Surrogate-model predictions

1. MoB(001) [I41/amd] on ZnO(10-10) [P63mc]: estimated r²SCAN+rVV10 (remark: this method failed a lab check: work of separation) ideal work of separation (W_sep) 1.68 J/m²
2. P63/mmc Ti2InN(0001) on I41/amd YSi2(103): estimated r²SCAN+rVV10 ideal work of separation (W_sep) 3.53 J/m²
3. Ba3Nb2O8(01-12) [R-3m] on ZrO2(110) [Fm-3m]: estimated r²SCAN+rVV10 ideal work of separation (W_sep) 1.05 J/m²
4. Cmcm Hf3AlN(010) on P4/mbm Ta3B2(100): estimated r²SCAN+rVV10 ideal work of separation (W_sep) 4.94 J/m²
5. F-43m AlAs(111)B on R-3 NiTiO3(0001): estimated r²SCAN+rVV10 ideal work of separation (W_sep) 2 J/m²
6. LaMg2(111) [Fd-3m] on HfO2(101) [P42/nmc]: estimated r²SCAN+rVV10 (remark: this method failed a lab check: work of separation) ideal work of separation (W_sep) 1.47 J/m²
7. CdSe(110) [F-43m] on InGaSb2(100) [P-4m2] [zincblende (110)]: estimated r²SCAN+rVV10 ideal work of separation (W_sep) 1 J/m²
8. C2/m Ga2O3(100) on Cmcm BaZnOS(010): estimated r²SCAN+rVV10 ideal work of separation (W_sep) 0.41 J/m²
9. film of Mg(0001) on ZrSi2(001): estimated r²SCAN+rVV10 (remark: this method has passed no lab check, and failed one on pairs that react) separation work 1.89 J/m²
10. PrCd(100) [Pm-3m] on GaSe(0001) [P-6m2]: estimated r²SCAN+rVV10 (remark: this method failed a lab check: work of separation) ideal work of separation (W_sep) 1.5 J/m²
11. Co(10-10) [P63/mmc] on Nd2O2Te(103) [I4/mmm]: estimated r²SCAN+rVV10 (remark: this method failed a lab check: work of separation) ideal work of separation (W_sep) 1.63 J/m²
12. film of Hf(0001) on rutile-type SiO2(100): estimated r²SCAN+rVV10 (remark: this method failed a lab check: a work of adhesion's change between two substrates) separation work 1.41 J/m²